crystal & space group & functional & reflectivity (550 nm) [%] \\
\hline
Mg$_{4}$PdZn$_{2}$ & R$\bar{3}$m, rhombohedral & ML-r²SCAN & 72.0 \\
Mg$_{2}$Pt$_{2}$Au & C2/c, monoclinic & ML-r²SCAN & 55.7 \\
Li3Ca8Er6Sn3 & Immm & ML-r²SCAN & 51.2 \\
SnSrZn$_{2}$Bi$_{4}$ & C2/m, monoclinic & ML-r2SCAN+rVV10 & 61.5 \\
Hf$_{5}$Si$_{3}$ & P4/mmm, tetragonal & ML-r²SCAN & 49.4 \\
MgHfZn$_{3}$ & Cmcm, orthorhombic & ML-r²SCAN & 60.0 \\
La2AuIn & I4/mmm & ML-r²SCAN & 61.4 \\
Ca$_{4}$Y$_{6}$Zn$_{3}$Ni$_{21}$As$_{22}$ & P$\bar{3}$m1, trigonal & ML-r²SCAN & 43.6 \\
Zr$_{5}$Ga$_{5}$Pt$_{3}$Rh$_{5}$Au$_{2}$ & Pmm2, orthorhombic & ML-r²SCAN & 51.2 \\
Pt3O2 & R32 & ML-r²SCAN & 50.2 \\
BaMnCoP2 & I-4m2 & ML-r²SCAN & 39.3 \\
Ba$_{2}$Ag$_{4}$SiGe$_{3}$ & P$\bar{4}$m2, tetragonal & ML-r²SCAN & 43.8 \\
Y6B9Pt8Rh4Au3 & P1 & ML-r²SCAN & 49.8 \\
Hf$_{2}$Ti$_{3}$Ir$_{15}$ & Pmn2$_{1}$, orthorhombic & ML-r²SCAN & 57.3 \\
Y$_{14}$Ti$_{2}$CoNi$_{7}$Rh$_{7}$ & R3m, rhombohedral & ML-r²SCAN & 51.6 \\
scandium phosphide (ScP) & Fm$\bar{3}$m, cubic & ML-r²SCAN & 40.6 \\
SrMg$_{11}$Ga & C2/m, monoclinic & ML-r²SCAN & 82.1 \\
Ba$_{20}$La$_{5}$Cr$_{2}$W$_{3}$ & Immm, orthorhombic & ML-r²SCAN & 51.6 \\
La$_{2}$Cu$_{4}$Zn$_{5}$ & R3m, rhombohedral & ML-r²SCAN & 59.4 \\
Ga$_{4}$Sn$_{3}$ & R$\bar{3}$m, rhombohedral & ML-r²SCAN & 88.3 \\
Re$_{2}$Ru$_{3}$ & I4/mmm, tetragonal & ML-r²SCAN & 67.5 \\
SbAs3 & Pmmn & ML-r²SCAN & 60.2 \\
Sr$_{6}$PS$_{4}$ & Cmcm, orthorhombic & ML-r2SCAN+rVV10 & 17.0 \\
YNi$_{7}$Sb$_{2}$ & I4/mmm, tetragonal & ML-r²SCAN & 58.7 \\
Nb$_{4}$Rh$_{7}$Ge$_{6}$ & Im$\bar{3}$m, cubic & ML-r²SCAN & 56.4 \\
Sr2Hf5Cu4 & Fmmm & ML-r²SCAN & 52.3 \\
Mg$_{2}$Sc$_{9}$In$_{4}$MoRu$_{8}$ & Pm, monoclinic & ML-r²SCAN & 51.4 \\
Sr$_{2}$Nb$_{13}$V$_{3}$Zn$_{2}$Pd$_{12}$ & P4mm, tetragonal & ML-r²SCAN & 57.9 \\
LaCuAsO & P4/nmm, tetragonal & ML-r²SCAN & 26.2 \\
HfRh$_{6}$Y & P4/mmm, tetragonal & ML-r²SCAN & 60.7 \\
Pd4AgTe & P21/m & ML-r²SCAN & 56.7 \\
RhTaRu & P6$_{3}$/mmc, hexagonal & ML-r²SCAN & 56.3 \\